crystal	method	remark	optical constant n at 633 nm
amorphous Al48Ta29Nb23 oxide	ML-r2SCAN with HSE06's shift	a learned potential made the glass; this method failed a lab check	1.949
non-crystalline AlSrOx (Al:Sr = 79:21)	ML-r2SCAN with HSE06's shift	a learned potential made the glass; this method failed a lab check	1.665
non-crystalline BInOxNy (B:In = 56:44, O:N = 55:45)	ML-r2SCAN with HSE06's shift	a learned potential made the glass; this method failed a lab check	2.065
amorphous Si65Al35 oxynitride with 43% N	ML-r2SCAN with HSE06's shift	a learned potential made the glass; this method failed a lab check	1.780
amorphous Sn58Al24Si18 oxide	ML-r2SCAN with HSE06's shift	a learned potential made the glass; this method failed a lab check	1.879
amorphous Al68La19Zr13 oxide	ML-r2SCAN with HSE06's shift	a learned potential made the glass; this method failed a lab check	1.832
non-crystalline Hf₀.₆₅Al₀.₂₂Ti₀.₁₃O₁.₈₉	ML-r2SCAN with HSE06's shift	a learned potential made the glass; this method failed a lab check	2.061
amorphous C57Si43 at 2.299 g/cm³	ML-r2SCAN with HSE06's shift	a learned potential made the glass; this method failed a lab check	2.75
non-crystalline SiAlBTiOxNy (Si:Al:B:Ti = 66:16:9:9, O:N = 41:59)	ML-r2SCAN with HSE06's shift	a learned potential made the glass; this method failed a lab check	1.928
non-crystalline SiNaLaOxNy (Si:Na:La = 67:17:16, O:N = 95:5)	ML-r2SCAN with HSE06's shift	a learned potential made the glass; this method failed a lab check	1.620
non-crystalline Ta₀.₆₆Hf₀.₃₄O₂.₃₃	ML-r2SCAN with HSE06's shift	a learned potential made the glass; this method failed a lab check	2.096
non-crystalline Ta₀.₈₂La₀.₁₈O₂.₃₂	ML-r2SCAN with HSE06's shift	a learned potential made the glass; this method failed a lab check	2.085
amorphous Si33In27Ga24Sn16 oxide	ML-r2SCAN with HSE06's shift	a learned potential made the glass; this method failed a lab check	1.821
amorphous B84N6H10 at 2.095 g/cm³	ML-r2SCAN with HSE06's shift	a learned potential made the glass; this method failed a lab check	3.17
non-crystalline P₀.₅₁Al₀.₄₉O₂.₀₁	ML-r2SCAN with HSE06's shift	a learned potential made the glass; this method failed a lab check	1.522
non-crystalline In₀.₆Ge₀.₂₂Si₀.₁₈O₁.₇	ML-r2SCAN with HSE06's shift	a learned potential made the glass; this method failed a lab check	1.909
non-crystalline In₀.₆₅Zn₀.₃₅O₁.₃₃	ML-r2SCAN with HSE06's shift	a learned potential made the glass; this method failed a lab check	2.165
non-crystalline Si₀.₆₇Hf₀.₂₈Zr₀.₀₅O₂	ML-r2SCAN with HSE06's shift	a learned potential made the glass; this method failed a lab check	1.646
non-crystalline AlHfOxNy (Al:Hf = 60:40, O:N = 50:50)	ML-r2SCAN with HSE06's shift	a learned potential made the glass; this method failed a lab check	2.160
non-crystalline AlBZrOxNy (Al:B:Zr = 76:20:4, O:N = 46:54)	ML-r2SCAN with HSE06's shift	a learned potential made the glass; this method failed a lab check	1.916
non-crystalline Si₀.₅₉Na₀.₂₁Al₀.₂O₁.₅₈₅	ML-r2SCAN with HSE06's shift	a learned potential made the glass; this method failed a lab check	1.490
amorphous Mg67Si27Zn6 oxide	ML-r2SCAN with HSE06's shift	a learned potential made the glass; this method failed a lab check	1.654
non-crystalline Zr₀.₆₄W₀.₂₈Si₀.₀₈O₂.₂₈	ML-r2SCAN with HSE06's shift	a learned potential made the glass; this method failed a lab check	2.053
amorphous Hf76Al14Zn10 oxide	ML-r2SCAN with HSE06's shift	a learned potential made the glass; this method failed a lab check	2.040